Output of a DFT surrogate.

Q: What does ML-r2SCAN give for LaPtPd (space group Pnma)?
A: The elastic stiffness C33 is 160 GPa.